Calculated results with some random noise added

compound & symmetry & system & theory & result \\
\hline
β-Si3N4 & - & single H interstitial immediately neighbouring Ti occupying one Si site & approximate HSE06 & E_C − ε(-1/-2) 1.22 eV \\
4H-SiC & P63mc & 1NN complex of Cl at a site normally held by C with interstitial F & approximate HSE06 & energy of the +2/+1 transition below the conduction band bottom 0.77 eV \\